Q: What does ML-hybrid DFT (HSE06) give for Sn₁₅H₁₂BrNO₅ (P1̄)?
A: The estimated band gap is 1.35 eV.

Q: What does ML-hybrid DFT (HSE06) give for AgNbO(P₂O₇) (P2₁/c)?
A: The estimated band gap is 3.62 eV.

Q: What does ML-hybrid DFT (HSE06) give for Ba₃AsPO₆ (R3̄m)?
A: The estimated band gap is 4.25 eV.

Q: What does ML-GW (G₀W₀@HSE06) give for Cu₂MgSnTe₂Se₂ (C2)?
A: The estimated band gap is 0.87 eV.

Q: What does ML-hybrid DFT (HSE06) give for YNi₁₂Sn₁₄As₁₄ (R3̄)?
A: The estimated band gap is 0.00 eV.

Q: What does ML-GW (G₀W₀@r²SCAN) give for Mg2CdZn2O5 (I-4m2)?
A: The estimated band gap is 3.04 eV.

Q: What does ML-hybrid DFT (HSE06) give for PbFCl-type GdOCl?
A: The estimated band gap is 6.12 eV.

Task: estimate the ML-hybrid DFT (HSE06) result for SeH₃N₂ORb (Pbca).
Answer: estimated band gap 4.64 eV

Task: estimate the ML-hybrid DFT (HSE06) result for SrAl2As2 (P2/m).
Answer: estimated band gap 1.03 eV

Q: What does ML-hybrid DFT (HSE06) give for CeMnN₂Te (P1̄)?
A: The estimated band gap is 0.13 eV.

Q: What does ML-hybrid DFT (HSE06) give for AgHfAsS (P2₁/m)?
A: The estimated band gap is 0.36 eV.

Q: What does ML-evGW0 give for C8H16CuIN2 (C2221)?
A: The estimated band gap is 5.73 eV.

Task: estimate the ML-G0W0 with spin-orbit coupling result for CaB₂O₄ (P4₃2₁2).
Answer: estimated band gap 9.25 eV

Q: What does ML-hybrid DFT (HSE06) give for Ni3Te40Mo2Ir6Rh9 (Pm)?
A: The estimated band gap is 0.00 eV.

Q: What does ML-hybrid DFT (HSE06) give for PbCoOsSi₆ (P312)?
A: The estimated band gap is 0.00 eV.

Task: estimate the ML-hybrid DFT (HSE06) result for Fe₅CoGa₆ (Cmmm).
Answer: estimated band gap 0.00 eV

Q: What does ML-hybrid DFT (HSE06) give for Na2SiCl6 (R-3)?
A: The estimated band gap is 5.30 eV.

Task: estimate the ML-hybrid DFT (HSE06) result for ordered Ca₂NBr₀.₅Cl₀.₅ (R3̄m).
Answer: estimated band gap 3.43 eV

Task: estimate the ML-hybrid DFT (HSE06) result for GaTi₂SbO₈ (P2/c).
Answer: estimated band gap 4.22 eV

Q: What does ML-hybrid DFT (HSE06) give for C₃₀H₃₀Br₂O₁₆Tm₂ (P1̄) (remark: 4f levels left out)?
A: The estimated band gap is 4.08 eV.

Task: estimate the ML-hybrid DFT (HSE06) result for Cd₃H₅Cl (Cmcm).
Answer: estimated band gap 2.70 eV

Q: What does ML-hybrid DFT (HSE06) give for SrCaLa2 (P4mm)?
A: The estimated band gap is 0.00 eV.

Task: estimate the ML-hybrid DFT (HSE06) result for SrZrSiO₅ (C2/c).
Answer: estimated band gap 6.07 eV

Q: What does ML-hybrid DFT (HSE06) give for HfTi₂Mn₂O₁₀ (Pmma)?
A: The estimated band gap is 2.63 eV.